Surrogate-model predictions

When silicon-vacancy-assisted migration of silicon-site zinc in fluorite-type nickel disilicide (Fm-3m) is calculated with ML-r2SCAN, the migration barrier is 1.83 eV.
When Ba migration by the vacancy mechanism in In2O3 (Ia-3) (bixbyite, on In's site, paired with a vacancy of In, charge -4) is calculated with ML-predicted HSE06, the migration barrier is 2.36 eV.
We ran ML-r2SCAN on Y migration by the interstitial mechanism in GaP (F-43m) (zinc-blende, charge +1) and found that its migration barrier is 1.37 eV.
We ran surrogate r2SCAN on diffusion of interstitial palladium in monoclinic zirconium oxide (P2_1/c) (q = +1) and found that its migration barrier is 2.71 eV.
When diffusion of interstitial tantalum in orthorhombic disilicon dinitride oxide (Cmc2_1) (q = 0) is calculated with surrogate r2SCAN, the migration barrier is 0.92 eV.
We ran surrogate r2SCAN on silicon-vacancy-assisted migration of silicon-site fluorine in diamond-cubic silicon (Fd-3m) (q = +1) and found that its migration barrier is 2.39 eV.
We ran estimated r2SCAN on diffusion of interstitial antimony in zinc-blende ZnSe (F-43m) (q = +1) and found that its migration barrier is 0.72 eV.
When P migration by the vacancy mechanism in Al2O3 (C2/m) (θ-phase, on O's site, paired with a vacancy of O, charge -1) is calculated with surrogate r2SCAN, the migration barrier is 4.32 eV.
When diffusion of interstitial zirconium in wurtzite beryllia (P6_3mc) (q = +2) is calculated with estimated HSE06, the migration barrier is 1.69 eV.
We ran estimated r2SCAN on silicon-vacancy-assisted migration of silicon-site oxygen in 3C-silicon carbide (F-43m) (q = +2) and found that its migration barrier is 7.22 eV.
We ran estimated r2SCAN on diffusion of interstitial manganese in zircon-type hafnium orthosilicate (I4_1/amd) (q = +1) and found that its migration barrier is 0.51 eV.
We ran ML-predicted HSE06 on Cl migration by the vacancy mechanism in MgO (Fm-3m) (rock-salt, on O's site, paired with a vacancy of O, charge -1) and found that its migration barrier is 5 eV.
We ran ML-predicted r2SCAN on diffusion of interstitial manganese in cuprite dicopper oxide (Pn-3m) (q = +2) and found that its migration barrier is 0.44 eV.
We ran ML-predicted r2SCAN on Cl migration by the interstitial mechanism in C (Fd-3m) (diamond-cubic, charge 0) and found that its migration barrier is 1.87 eV.
When tellurium-vacancy-assisted migration of tellurium-site silicon in zinc-blende cadmium telluride (F-43m) (q = 0) is calculated with estimated r2SCAN, the migration barrier is 1.34 eV.
We ran estimated r2SCAN on diffusion of interstitial cobalt in hexagonal boron nitride (P6_3/mmc) (q = -1) and found that its migration barrier is 0.18 eV.
We ran surrogate HSE06 on diffusion of interstitial vanadium in zinc-blende gallium(III) arsenide (F-43m) (q = +1) and found that its migration barrier is 1.01 eV.
We ran estimated r2SCAN on silicon-vacancy-assisted migration of silicon-site molybdenum in fluorite-type cobalt disilicide (Fm-3m) and found that its migration barrier is 2.1 eV.
We ran ML-predicted r2SCAN on Lu migration by the vacancy mechanism in AlN (P63mc) (wurtzite, on Al's site, paired with a vacancy of Al, charge -3) and found that its migration barrier is 2.85 eV.
We ran surrogate HSE06 on sulfur-vacancy-assisted migration of sulfur-site nitrogen in zinc-blende ZnS (F-43m) (q = +1) and found that its migration barrier is 1.95 eV.
We ran ML-r2SCAN on Br migration by the interstitial mechanism in La2O3 (P-3m1) (hexagonal, charge -1) and found that its migration barrier is 0.9 eV.
When zinc-vacancy-assisted migration of zinc-site beryllium in zinc-blende ZnTe (F-43m) (q = -2) is calculated with estimated r2SCAN, the migration barrier is 1.52 eV.
When diffusion of interstitial beryllium in orthorhombic yttrium trifluoride (Pnma) (q = +2) is calculated with ML-estimated r2SCAN, the migration barrier is 0.95 eV.
When zirconium-vacancy-assisted migration of zirconium-site sodium in rock-salt zirconium mononitride (Fm-3m) is calculated with ML-estimated r2SCAN, the migration barrier is 3.34 eV.